Estimates for ideal, clean interfaces

{"formula": "orthorhombic yttrium fluoride (010) covered by α-V3S(110)", "xc": "ML-estimated r2SCAN+rVV10", "remark": "this method failed a lab check: work of separation", "work of separation W_sep [J/m²]": 0.69}
{"formula": "pyrochlore bismuth iridate (110) covered by hexagonal molybdenum phosphide (10-10)", "xc": "ML-estimated r2SCAN+rVV10", "work of separation W_sep [J/m²]": 2.19}
{"formula": "rhombohedral Ba3W2O9(11-20) covered by rhombohedral titanium(III) oxide (11-20)", "xc": "ML-estimated r2SCAN+rVV10", "remark": "this method failed a lab check: work of separation", "work of separation W_sep [J/m²]": 1.03}
{"formula": "cubic magnesium germanide (110) covered by full-Heusler Co2FeAl(110)", "xc": "ML-estimated r2SCAN+rVV10", "remark": "this method failed a lab check: work of separation", "work of separation W_sep [J/m²]": 2.33}
{"formula": "barium(110) coating on calcium oxide (110) (rock salt type)", "xc": "ML-estimated r2SCAN+rVV10", "remark": "this method failed a lab check: a work of adhesion's change between two substrates", "work of separation W_sep [J/m²]": 1.11}
{"formula": "P-3m1 PtTe2(0001) on Pm-3m VIr3(111)", "xc": "ML-estimated r2SCAN+rVV10", "work of separation W_sep [J/m²]": 1.97}
{"formula": "hexagonal NbAu2(10-10) covered by Cu3Au-type HfIr3(111)", "xc": "ML-estimated r2SCAN+rVV10", "work of separation W_sep [J/m²]": 5.72}
{"formula": "Pm-3n Mo3Si(110) on P4/mbm V3B2(201)", "xc": "ML-estimated r2SCAN+rVV10", "work of separation W_sep [J/m²]": 5.14}
{"formula": "monoclinic titanium trisulfide (001) covered by cubic LaMg2(110)", "xc": "ML-estimated r2SCAN+rVV10", "remark": "this method failed a lab check: work of separation", "work of separation W_sep [J/m²]": 2.17}
{"formula": "orthorhombic PbBi2S4(001) covered by orthorhombic Ba3P4(110)", "xc": "ML-estimated r2SCAN+rVV10", "work of separation W_sep [J/m²]": 0.89}
{"formula": "cubic Laves phase MgCu2(110) covered by rhombohedral PtTe(0001)", "xc": "ML-estimated r2SCAN+rVV10", "work of separation W_sep [J/m²]": 1.62}
{"formula": "cubic calcium fluoride (110) covered by rhombohedral zinc metastannate (11-20)", "xc": "ML-estimated r2SCAN+rVV10", "work of separation W_sep [J/m²]": 1.06}